Surrogate-model predictions

When Pm-3m FeNi3(110) on top of R-3 MgTiO3(0001) is calculated with ML-r2SCAN+rVV10 (remark: this method failed a lab check: work of separation), the W_sep is 1.59 J/m2.
When Cmce Ga(100) on top of Fm-3m KF(100) is calculated with ML-r2SCAN+rVV10 (remark: this method failed a lab check: work of separation), the W_sep is 0.35 J/m2.
When Fm-3m Pt(100) on Fd-3m PrPt2(111) is calculated with ML-r2SCAN+rVV10, the W_sep is 4.51 J/m2.
When P63/mmc Be(0001) on top of I4/mcm CoSn2(110) is calculated with ML-r2SCAN+rVV10, the W_sep is 1.77 J/m2.